Rough figures, taken from calculations and perturbed at random

monoclinic HfO2, 1NN complex of the F_i defect with the Ba_Hf substitutional defect | approximate HSE06 (remark: Ba_Hf–F_i can rearrange into a lower defect) | position of the -1/-3 level above the VBM: 2.21 eV
hexagonal GaN, F at an interstitial site next to Fe substituting for Ga | approximate HSE06 (remark: Fe_Ga–F_i can rearrange into a lower defect; F_i can rearrange into a lower defect) | binding energy (positive if they attract) (between neutral defects): 0.69 eV
β-Ga2O3, Li replacing a Ga atom beside In at a Ga site | approximate HSE06 | binding energy, neutral complex from neutral partners: 0.08 eV
4H-SiC, complex of beryllium at a silicon site and germanium in place of one silicon atom | approximate HSE06 (remark: Be_Si–Ge_Si(+1) may not be converged; at or just beyond a band edge in HSE06) | (+1/0) level measured from the valence band maximum: 0.12 eV
alpha-Al2O3 (space group R-3c), N at an O site paired with a vacant Al site | approximate HSE06 (remark: N_O–v_Al(-4) may not be converged; N_O–v_Al can rearrange into a lower defect; v_Al can rearrange into a lower defect) | energy released by the reaction N_O(-1) + v_Al(-3) → N_O–v_Al(-4): -1.48 eV
hexagonal La2O3, Hf_La-Sr_La pair | approximate HSE06 | transition level above valence band (+1/0): 0.55 eV
monoclinic ZrO2, Fe interstitial, q = 0, unpaired electrons: 2 | approximate HSE06 | migration barrier (within the (1 0 0) plane): 2.06 eV
rutile SnO2 (space group P42/mnm), Al_Sn-N_O pair | approximate HSE06 (remark: the host may rearrange around Al_Sn–N_O(0)) | binding energy with pair and constituents neutral: 0.67 eV